Neural-network predictions for possibly hypothetical materials (not calculations).

Calculations on RbHfReN4 in R-3m with ML-DFT-r2SCAN yield a mh* of 1.54 m_0. With ML-r2SCAN+rVV10, we obtain for Cl5Cs2Nd in Pnma, no. 62 an electron effective mass of 2.61 m_0.